Estimates from a network trained on simulations for real and hypothetical materials.

Task: estimate the ML-r²SCAN result for glassy barium silicon zinc oxide (Ba0.66Si0.2Zn0.14O1.2) (remark: a learned potential made the glass).
Answer: static dielectric constant ε0 15.0

Q: What does ML-r²SCAN give for C2Fe17H3 (#9)?
A: The intraband plasma frequency is 2.52 eV.